Estimates, from a fitted model

# ML-estimated shear modulus [gigapascals]; ML-estimated bulk modulus B [GPa]; ML-estimated Vickers hardness [HV]; ML-estimated coefficient of thermal conductivity [W/(cm K)]
rubidium praseodymium oxide (RbPrO₂) = 41.1, 75, 402, 0.0257
samarium hafnium oxide (Sm₂Hf₂O₇) = 94, 175, 1283, 0.0196
lithium iron selenide (Li₅FeSe₄) = 17.2, 35.3, 181, 0.0269
BIn₂N₃ = 82, 170, 1088, 0.142
BrO₄Sb₃ = 18.3, 28.7, 192, 0.0150
cesium cadmium bismuth fluoride (Cs₃Cd₃BiF₁₂) = 18.0, 44.7, 165, 0.0068
TiNi2 = 82, 184, 712, 0.145
Mn₂.₄₃Cr₀.₀₀₄₇Fe₀.₄₆₅₃Sr₀.₁₂Al₁.₉₈Si₃O₁₂ = 97, 177, 1404, 0.0425